Estimated by a model fitted to DFT

film of orthorhombic FeB(001) on orthorhombic SrNbO₃(010) by estimated r2SCAN+rVV10 -> separation work 2.87 J/m2
film of hexagonal Tm(0001) on rhombohedral KNdS₂(0001) by estimated r2SCAN+rVV10 (remark: this method failed a lab check: work of separation) -> separation work 0.38 J/m2
film of monoclinic CoGe(001) on orthorhombic CaCl₂(010) by estimated r2SCAN+rVV10 (remark: this method failed a lab check: work of separation) -> separation work 0.78 J/m2
film of cubic Rb₂PtCl₆(100) on cubic GeTe(110) by estimated r2SCAN+rVV10 -> separation work 0.19 J/m2
film of cubic LaZn(110) on fcc Th(100) by estimated r2SCAN+rVV10 -> separation work 1.84 J/m2
film of zinc-blende BeTe(110) on tetragonal Dy₂O₂Te(103) by estimated r2SCAN+rVV10 -> separation work 0.6 J/m2
film of cubic Fe₃O₄(100) on C49 ZrSi₂(010) by estimated r2SCAN+rVV10 -> separation work 2.5 J/m2
film of L12 CuAu₃(111) on cubic FeNi₃(111) by estimated r2SCAN+rVV10 -> separation work 3.23 J/m2
film of bcc Ra(100) on TaN(101̄1) (P6̄2m) by estimated r2SCAN+rVV10 -> separation work 1.36 J/m2
film of marcasite-type CuSe₂(010) on cubic YSe(100) by estimated r2SCAN+rVV10 -> separation work 1.83 J/m2
P6/mmm NbB2(10-11) on Pm-3m Ti3InN(110) by estimated r2SCAN+rVV10 -> separation work 4.48 J/m2
film of cubic LaZn(110) on cubic TiRu(111) by estimated r2SCAN+rVV10 -> separation work 3.55 J/m2